Surrogate-model predictions for known or invented materials (not calculations)

Calculations on ZnFe2S4 in bilayer form with ML-r2SCAN+rVV10 (remark: this method failed a lab check) yield a work of separation W_sep of 0.395 J/m². With ML-r2SCAN+rVV10, we obtain for VS2Cl2 in bilayer form (remark: this method failed a lab check) a work of separation W_sep of 0.223 J/m².